Estimated by a model fitted to DFT

Crystal	Theory	Ideal work of separation [J/m2]
HoTe(100)/BaAg2(121)	estimated r2SCAN+rVV10	1
NiAs(10-10)/TiSe2(0001)	estimated r2SCAN+rVV10	0.4